Surrogate-model predictions

Formula  Method  Remark  Work of separation [J/m²]
Mn₅Ge₃(10-10) (P6₃/mcm)/Ti(0001) (P6₃/mmc)  ML-estimated r2SCAN+rVV10  -  3.87
TbMg(100) (Pm-3m)/RbLaS₂(0001) (R-3m)  ML-estimated r2SCAN+rVV10  this method failed a lab check: work of separation  0.41
Fm-3m InTe(100) on Fm-3m Pt(110)  ML-estimated r2SCAN+rVV10  -  2.46
Al(001) on top of LiCl(110) (rock salt type)  ML-estimated r2SCAN+rVV10  this method failed a lab check: a work of adhesion's change between two substrates  0.26
TaAs₂(20-1) (C2/m)/SnS₂(0001) (P-3m1)  ML-estimated r2SCAN+rVV10  this method failed a lab check: work of separation  0.32
Cu₃VSe₄(100) (P-43m)/Cu₂CdSnS₄(001) (I-42m)  ML-estimated r2SCAN+rVV10  -  0.87
Re(10-11) (P6₃/mmc)/Hf₂Ge(101) (I4/mcm)  ML-estimated r2SCAN+rVV10  -  4.99
P-6m2 WN(0001) on Fm-3m ZrB12(111)  ML-estimated r2SCAN+rVV10  -  6.77